These calculated values have been blurred a little, so none is exact

approximate r²SCAN predicts that diffusion of interstitial Hf in zinc-blende ZnSe in F-43m (q = +4) (remark: In r2SCAN a form with the displaced host atom further from the guest, or the host further rearranged, lies up to 0.1 eV below the lowest compact form) has a 3D migration barrier of 0.92 eV. approximate HSE06 gives a H interstitial neighboring an Ag substitutional in silicon-I a complex binding energy for (Ag_Si–H_i)[-] formed from Ag_Si[0] + H_i[-] (> 0 is attractive) of 1.42 eV. approximate HSE06 predicts that an O vacancy defect neighboring a Ge substitutional on Si in quartz (silica) in P3_221 has a (0/-) level's depth below the conduction band minimum of 0.28 eV. approximate r²SCAN gives B migration by the interstitial mechanism in C in Fd-3m (diamond-cubic, charge +1) a 3D migration barrier of 0.91 eV. approximate HSE06 gives a Mg substitutional on Hf neighboring a Mg substitutional on Hf in monoclinic hafnium oxide (remark: Mg_Hf–Mg_Hf(-4) may not be converged) a complex binding energy for (Mg_Hf–Mg_Hf)[4-] formed from Mg_Hf[2-] + Mg_Hf[2-] (> 0 is attractive) of -1.17 eV. approximate HSE06 gives F on O's site next to Si on Hf's site in HfZrO4 in Pc (an ordered alloy) a complex binding energy for Fermi level at the host's own trapped hole's level (> 0 is attractive) of 0.33 eV. approximate HSE06 predicts that an Al vacancy defect neighboring a Mg substitutional on Al in theta-alumina (remark: Mg_Al–v_Al(-3) may not be converged; Mg_Al–v_Al can rearrange into a lower defect) has a complex binding energy for (Mg_Al–Vac_Al)[3-] formed from Mg_Al[-] + Vac_Al[2-] (> 0 is attractive) of -0.42 eV. approximate HSE06 predicts that a Li substitutional on Al neighboring a Ge substitutional on Al in wurtzite aluminum nitride has a complex binding energy for n-type limit, EF = Ec (> 0 is attractive) of -0.78 eV. approximate r²SCAN predicts that diffusion of interstitial vanadium in zinc-blende gallium phosphide in F-43m (q = +2, unpaired electrons: 3) has a 3D migration barrier of 1.57 eV. approximate HSE06 gives antisite P on the In sublattice neighboring an O substitutional on P in ZB indium phosphide a (3+/+) level relative to the valence band maximum of 0.11 eV. approximate r²SCAN gives diffusion of interstitial Pd in β-gallium oxide in C2/m (q = +2) an Em along [0 1 0] of 1.2 eV. approximate r²SCAN predicts that Pt migration by the interstitial mechanism in GeO2 in P3121 (α-quartz, charge 0) has an Em along [0 0 1] of 0.59 eV.